| Crystal | Space group | Method | cV(298 K) [J/g·K] |
|---|---|---|---|
| Mn2Si4Y3 | P-6m2 | ML-r²SCAN | 0.418 |
| O7S2Zn | P-1 | ML-r²SCAN | 0.650 |
| GeSTe | R3 | ML-r²SCAN | 0.304 |
| AgAlO4Zn2 | I-42m | ML-r²SCAN | 0.466 |
| Co5RhO8 | R-3m | ML-r²SCAN+U | 0.466 |
| Mg4O12Sn3Ti | R-3 | ML-r²SCAN+rVV10 | 0.541 |
| PdPtSe2 | Pmna | ML-r²SCAN | 0.202 |
| Ba2Ca4F15Lu3O9Se3 | P-1 | ML-r²SCAN | 0.465 |
| InNTa2 | P6_3/mmc | ML-r²SCAN | 0.176 |
| Co3CrMg2S8 | R-3m | ML-r²SCAN | 0.566 |
| LaAg2Si2 | I4/mmm | ML-r²SCAN | 0.284 |
| B8CuDy2O16 | P2_1/c | ML-r²SCAN | 0.501 |
| CoFe2O6Tc | R3 | ML-r²SCAN+U | 0.524 |
| TlLi2(OH)3 | P21/m | ML-r²SCAN+rVV10 | 0.523 |
| CCsEr6I12 | R-3 | ML-r²SCAN+rVV10 | 0.182 |
| K3NO4 | Pnma | ML-r²SCAN | 0.772 |